# Machine-learning estimates for real and hypothetical materials

When Ba₃CaO₉Sb₂ (No. 2) is calculated with ML-DFT-r2SCAN, the K_0 is 107 GPa.